compound  space group  theory  E_f [eV per atom]
LuNbO₃  No. 61  ML-r2SCAN  -3.3
CaAl₂GeS₆  No. 64  ML-PBEsol  -1.1